# Neural-network predictions for materials that may not exist (not first-principles results)

formula; space group; functional; predicted band gap Eg [eV]
Ti2IrTe6; C2/m; ML-HSE06; 0.00
MgSn3Pd3Pt3Au3; P3m1; ML-HSE06; 0.00
Cu6I5Br; Cm; ML-HSE06; 2.58
BaSr4As2Pd2O14; R-3m; ML-HSE06; 2.79
Cs3U2NpO9; P-3m1; ML-HSE06; 2.87
CsUPuO6; Imma; ML-HSE06; 2.37
Rb4Lu3BiS8; I-4; ML-HSE06; 3.14
Sr2ZrTe4; Pbam; ML-HSE06; 0.83
CLi3O3; P21/c; ML-HSE06; 6.66
Ba4BiAsO; Cmm2; ML-HSE06; 1.25
NiV2O6; C2/m; ML-HSE06 with spin-orbit coupling; 3.43
In3SbS2; P-6m2; ML-HSE06 with spin-orbit coupling; 0.00
ZrTlH2Pd3; P-1; ML-HSE06; 0.00
Sc2Zr4N3; P42/mnm; ML-HSE06; 0.00
ScZn3N3; R3m; ML-HSE06; 1.95
FrAsBrF3; C2/m; ML-HSE06; 5.11
Lu2Ti4O11; C2/c; ML-GW (G0W0 from r2SCAN); 5.20
FrKHfO3; Cmcm; ML-HSE06; 4.79
Y6Si2TcC2O19; P-1; ML-HSE06; 3.11
K2Mg2BeCoO6; P61; ML-DD-r2SCANH with spin-orbit coupling; 4.08
Na2Zr4O9; P-3c1; ML-HSE06; 6.01
Bi3NbMoO8Cl4; P21/m; ML-HSE06; 2.55
MgZr(AlO3)2; R-3; ML-HSE06; 6.15
Si5O4Se6; C2221; ML-GW (G0W0 from r2SCAN); 4.82